Predictions of a model fitted to DFT for materials that may not exist.

At the ML-r²SCAN+rVV10 level, BiTeS [C2/m, no. 12] shows an imaginary part of the dielectric constant due to interband transitions at 2 eV of 10.3.

At the ML-DFT (r2SCAN) level, Cu2MoO4 [P-1, no. 2] shows a vibrational free energy F_vib at T = 100 K of 58.3 meV atom⁻¹.

According to ML-DFT (r2SCAN), Sr2Ca3Ga10Pt5 [Cmme, no. 67] has an unscreened Drude plasma energy of 3.36 eV.

According to ML-r²SCAN+rVV10 and PBEsol+U, MnAl2Se2S2 [C2, no. 5] has an absolute value of the hydrostatic piezoelectric modulus d_h of 0.20 pC/N.